Formula; Symmetry; Functional; Remark; Result
Al4GaPd2Zr(001); I4/mmm; ML-DFT (r2SCAN); -; specific surface energy 1.60 J m⁻²
Li6BeI8; Fm-3m; ML-r²SCAN+rVV10; -; effective mass of electrons 0.64 m₀
NiZr3C4(100); Immm; ML-r²SCAN+rVV10; -; specific surface energy 2.70 J m⁻²
amorphous Ge10As8S82; -; an ML model of a learned potential; -; mass per unit volume 2.29 g/cm³
amorphous HfScOxNy (Hf:Sc = 54:46, O:N = 71:29); -; ML-r²SCAN+rVV10; a learned potential made the glass; Young modulus 153 GPa
AlFe3V4; P4/mmm; ML-DFT (r2SCAN); -; predicted band gap 0.00 eV
Ti2Y3SbO9; P2_1; ML-r²SCAN+U; without LO-TO splitting; top zone-centre optical mode 713 cm-1
La2AgNaCl6(100); Pa-3; ML-DFT (r2SCAN); -; ionization energy 5.53 eV
Cs2Mo6O3S3; P3m1; ML-r²SCAN+rVV10; -; bulk modulus 50.4 GPa
PaCeH2Cl4; P-6m2; ML-r²SCAN+rVV10; -; effective mass of electrons 18.7 m₀
GaZnCuS3(110); I-42d; ML-DFT (r2SCAN); -; specific surface energy 0.56 J m⁻²
3C-SiC (110)–OsO2 interface; -; ML-DFT (r2SCAN); -; energy per unit interface area -3.21 J m⁻²